Machine-learning estimates, not calculations

formula, theory, remark, work of separation [J/m²]
calcium(110) on bismuth metasilicate (110), ML-predicted r²SCAN+rVV10, this method failed a lab check: work of separation, 2.74
Fm-3m SrF2(110) on R-3m SrCN2(11-20), ML-predicted r²SCAN+rVV10, -, 0.66